# Machine-learning estimates for real and hypothetical materials

## SrSc2TiS6 [C2/m]
ML-r2SCAN+rVV10, quasi-harmonic to first order results
mean linear thermal expansion at 300 K by r2SCAN: 14 10⁻⁶/K

## Mn2SiO4 (manganese orthosilicate) [Fd-3m]
ML-r2SCAN+U results
mean linear thermal expansion at 300 K: 8 ppm/K

## SbAsSeS2 [P21]
ML-r2SCAN+rVV10 results
mean linear thermal expansion at 300 K: 16 ppm/K

## Sc2Ga4O9 [P63/mcm]
ML-r2SCAN meta-GGA results
mean linear thermal expansion at 300 K: 6 ppm/K

## Hf2IrTe2 [R-3m]
ML-r2SCAN, quasi-harmonic to first order results
mean linear thermal expansion at 300 K by r2SCAN: 12 10⁻⁶/K

## GeP3 (germanium triphosphide) [R-3m]
ML-r2SCAN+rVV10, quasi-harmonic to first order results
mean linear thermal expansion at 300 K by r2SCAN: 11 10⁻⁶/K

## Ru5SiB2 [I4/mcm]
ML-r2SCAN meta-GGA results
mean linear thermal expansion at 300 K: 7 ppm/K

## SrLiMg3Sb2P [P-1]
ML-r2SCAN meta-GGA results
mean linear thermal expansion at 300 K: 15 ppm/K